Learned estimates of DFT results for materials that may not exist (not simulated directly):

At the ML-r2SCAN+rVV10 with HSE06 band edges level, P4/nmm ThOS(001)/Fm-3m Na<sub>2</sub>S(111) shows a conduction-band offset (film minus the substrate) of -2.87 eV.

At the ML-r²SCAN level, rhombohedral AlZnAg<sub>2</sub>Sc<sub>4</sub> [R-3m] shows an absorption cross section per unit volume of a small sphere in water from 700 to 1350 nm of 8.9 μm²/μm³.

According to ML-r2SCAN+rVV10, a film of P2<sub>1</sub>/c La<sub>2</sub>Si<sub>2</sub>O<sub>7</sub>(011) on R-3c AlF<sub>3</sub>(10-14), lattice match 2 has a closest atomic contact across the interface of 1.83 Å.

According to ML-HSE, triclinic FeAl<sub>3</sub>As<sub>4</sub>H<sub>24</sub>N<sub>8</sub>O<sub>16</sub> [P-1] has an estimated minimum direct energy gap of 4.06 eV.

According to ML-r²SCAN, hexagonal Fe<sub>53</sub>MnHfP<sub>2</sub> [P-62m] has a lattice vibrational free energy at 1000 K of -322 meV/atom.

According to ML-r²SCAN, Ca3ScRh4 [P4/mmm] has an interband ε<sub>2</sub> at 1 eV of 19.3.

According to ML-r2SCAN+U, ZnF3 [C2/c] has a P-wave velocity V<sub>P</sub> of 4.02 km/s.

According to ML-r²SCAN, hexagonal ordered Ta<sub>0.25</sub>Nb<sub>0.75</sub>PtW<sub>2</sub> [P-6m2] has an E<sub>form</sub> (SOC) of -0.24 eV atom⁻¹.